Surrogate-model predictions

crystal	symmetry	case	method	result
beta-Ga2O3	C2/m	complex of a C atom occupying a Ga site and Te replacing an O atom	surrogate HSE06	energy lowering upon pairing, C_Ga(+1) + Te_O(+4) → C_Ga–Te_O(+5) 0.9 eV
theta-Al2O3	-	F on O's site next to Sr on Al's site	estimated HSE06	fixed-charge binding energy (q = +2) 0.41 eV